# Neural-network predictions for known or invented materials

Sr2AsN3 (P-1); ML-HSE06; electronic contribution to the dielectric constant 4.57
USe₂O₉ (P-1); ML-r2SCAN; r2SCAN electronic dielectric constant 3.06
Na<sub>2</sub>InIrS<sub>4</sub> (R-3m, #166); ML-r2SCAN; r2SCAN electronic dielectric constant 6.89
SrZnS<sub>2</sub> (P-3m1, #164); ML-r2SCAN; r2SCAN electronic dielectric constant 4.82
ZnScGaTiO<sub>6</sub> (P-1, #2); ML-r2SCAN; r2SCAN electronic dielectric constant 4.47
PtSe<sub>2</sub> (P-3m1, #164); ML-HSE06; electronic contribution to the dielectric constant 18.1
LiNiBO3 (P-6); ML-HSE06; electronic contribution to the dielectric constant 3.12
LiAlSn<sub>2</sub>F<sub>12</sub> (P-1, #2); ML-HSE06; electronic contribution to the dielectric constant 2.06
Cs<sub>2</sub>Se (Fm-3m, #225); ML-HSE06; electronic contribution to the dielectric constant 3.36
RbNaMo<sub>3</sub>O<sub>10</sub> (Pnma, #62); ML-HSE06, on the structure from r2SCANh; ε<sub>∞</sub> (HSE06) 3.45
TaVO<sub>5</sub> (P4, #75); ML-r2SCAN; r2SCAN electronic dielectric constant 4.84
Li3N (P63/mmc); ML-r2SCAN; electronic contribution to the dielectric constant 4.73
AgSbO3 (Fd-3m); ML-HSE06; electronic contribution to the dielectric constant 3.88
Er<sub>2</sub>SiO<sub>4</sub>S (Pbcm, #57); ML-HSE06; electronic contribution to the dielectric constant 4.25
SnGeSi<sub>2</sub> (I-42d, #122); ML-r2SCAN; r2SCAN electronic dielectric constant 14.2
Cs<sub>2</sub>TiSn<sub>3</sub>O<sub>9</sub> (P6<sub>3</sub>/m, #176); ML-HSE06; electronic contribution to the dielectric constant 3.48
SrFePtO<sub>6</sub> (P312, #149); ML-r2SCAN; electronic contribution to the dielectric constant 12.3
YAlSe<sub>3</sub> (Cmcm, #63); ML-HSE06; electronic contribution to the dielectric constant 6.79
Ba<sub>2</sub>SnS<sub>4</sub> (Pna2<sub>1</sub>, #33); ML-r2SCAN and r2SCAN+rVV10; electronic contribution to the dielectric constant 4.88
Fe(CF<sub>3</sub>SO<sub>3</sub>)<sub>2</sub>·6H<sub>2</sub>O (P-1, #2); ML-r2SCAN+U+rVV10 and HSE06; electronic contribution to the dielectric constant 2.16
AgZn<sub>2</sub>GaSe<sub>4</sub> (Cm, #8); ML-r2SCAN and r2SCAN+rVV10; electronic contribution to the dielectric constant 7.39
CsBaTaS<sub>4</sub> (P2<sub>1</sub>/m, #11); ML-r2SCAN; electronic contribution to the dielectric constant 3.98
KTbO<sub>2</sub> (R-3m, #166); ML-r2SCAN and r2SCAN+rVV10; electronic contribution to the dielectric constant 3.41
Y<sub>4</sub>MgS<sub>7</sub> (Cm, #8); ML-HSE06; electronic contribution to the dielectric constant 6.05